* magnesium beryllium sulfide MgBe3S4 (I-42m), substitutional phosphorus impurity at the sulfur site (P(S)): ML-HSE06 (remark: further charges may be stable) (0/-1) acceptor level above the valence band 1.8 eV
* GaAs0.5Sb0.5/GaAs0.3125Sb0.6875 on GaAs(001): ML-HSE06+SOC (remark: this method failed a lab check) E_c(GaAs0.3125Sb0.6875) - E_c(GaAs0.5Sb0.5) 0.0 eV
* YFeB2O6 (Pna2_1): ML-r2SCAN+U estimated band-gap energy 2.8 eV
* Br dissolved in Co at 500 K: ML-r²SCAN GB segregation free energy -1.2 eV